Read every value below as a machine-learned estimate of what the stated method would give, not as a calculation or measurement. Some random noise has been added.

System: an overlayer of Sn(100) on LiTaO3(11-20) (lithium niobate structure) with B at a coverage of 0.50 ML at the buried interface (remark: not checked against measurements); functional: ML-r2SCAN; relaxed work of separation: 0.29 J/m².
In this work, the film-substrate work of separation (including relaxation, with the impurity remaining on the surface where it is more stable) for the interface between Sb(0001) and ζ-Fe2N-type W2C(111) containing B at an areal density of 6.8 nm^-2 (remark: not checked against measurements) at the ML-r2SCAN level is about 0.33 J/m².
Our ML-r2SCAN+rVV10 estimate of the separation energy per unit area (after relaxation, impurity kept on the side that minimizes the energy) for Rh(111) on rock salt-type VN(001) with 1.1e15 atoms/cm² of S where the two meet (remark: this method has passed no lab check, and failed one on pairs that react) is 1.10 J/m2.
The ML-r2SCAN best-site segregation energy (interface minus semiconductor interior) for substitutional As on the Si site at the junction of amorphous Ga2O3 and Si(001) (remark: an idealized interface; a learned potential made the glass) is about -0.9 eV.
The binding energy (separated minus paired, all defects neutral) obtained with ML-HSE06 for the 1NN complex of Ta substituting for Si with one O atom in place of a host Si atom in silicon is 2.7 eV.
Estimated bulk-to-interface transfer energy (dopant energy at the best interface site minus that in the semiconductor) for one H atom in an interstitial position at the junction of amorphous Y0.6B0.4O1.5 and Si(001) (remark: an idealized interface; a learned potential made the glass) (ML-r2SCAN): about -0.6 eV.
As for Bi(0001) in contact with wurtzite-type AlN(10-10) across an interface containing a sheet density of 3.7e14 C atoms per cm² (remark: this method failed its lab check), the film-substrate work of separation (including relaxation, with the impurity remaining on the surface where it is more stable) with ML-r2SCAN+rVV10 comes out at 0.80 J/m².
In ML-r2SCAN, the relaxed adhesion energy (work per area to split the interface, minimized over which surface keeps the impurity) associated with a layer of Ag(111) on a substrate of Al-ended Ti2AlC(0001) (211 MAX structure) with 12.4 S atoms per square nanometre sandwiched between them (remark: not checked against measurements) is 0.56 J/m2.
Using ML-HSE06, we find that the incremental binding energy (separate cluster and interstitial minus the combined complex, all neutral) for interstitial N bound to a cluster of three Mg substituted next to a vacancy in Si (Fd-3m) is 4.11 eV.
The binding energy (drop in energy from two distant neutral defects to one neutral pair) for a complex of the Li_Si substitutional defect and a substitutional Se atom at nearest-neighbour separation in Si, according to ML-HSE06, is 3.21 eV.
For a single Li interstitial and Sb at a site normally held by Si in adjacent positions in the SiGe (F-43m) lattice, the binding energy (drop in energy from two distant neutral defects to one neutral pair) expected from ML-HSE06 is 0.2 eV.
ML-HSE06 complex binding energy (sum of the two neutral formation energies minus that of the neutral pair) for the first-neighbour pair formed by Cr substituting for In and Ag occupying one In site in InP: 0.5 eV.
ML-r2SCAN predicts the segregation energy per atom (most stable interface position minus a position inside the semiconductor) for an interstitial Na atom at the interface between YRh and Si(111) (remark: an idealized interface) to be -1.4 eV.
At the ML-HSE06 level, the neutral binding energy (referenced to the two isolated neutral defects, positive if pairing is favoured) for a complex of the Y_Sc substitutional defect and P on the O sublattice at nearest-neighbour separation in Sc2O3 is about -0.09 eV.
